# Output of a DFT surrogate

When Cr(110) on Al2SiO5(101) (andalusite structure) is calculated with ML-r²SCAN+rVV10 with HSE06 band edges, the Schottky barrier Φn is 2.60 eV.
We ran ML-DFT (r2SCAN) on melt-quenched amorphous SiO₂-TeO₂ (molar ratio 56:44) (remark: a learned potential made the glass) and found that its dielectric constant κ (static) is 9.2.
We ran ML-r²SCAN with HSE06's shift on melt-quenched amorphous S₄₆Sb₃₄Ge₂₀ (remark: a learned potential made the glass; this method failed a lab check) and found that its predicted optical band gap Eg from the Tauc plot is 0.84 eV.
We ran ML-r²SCAN+rVV10 on C₃₂H₂₆P₂O₁₂ in P1̄ and found that its hole mass is 9.5 m0.